ML estimates:

Calculations on monoclinic Mg<sub>3</sub>Ta<sub>4</sub>O<sub>12</sub>Br<sub>2</sub> (space group P2<sub>1</sub>/c) with ML-r2SCAN yield a predicted energy gap of 3.29 eV.

With ML-r²SCAN+rVV10, we obtain for CsRbPdS2 (space group Imm2) a predicted energy gap of 1.30 eV.

With ML-r²SCAN+rVV10, we obtain for monoclinic RuAu<sub>3</sub>P<sub>3</sub> (space group P2<sub>1</sub>) a predicted energy gap of 0.00 eV.

Calculations on hexagonal Hf<sub>6</sub>Si<sub>2</sub>B (space group P-62m) with ML-r2SCAN yield a predicted energy gap of 0.00 eV.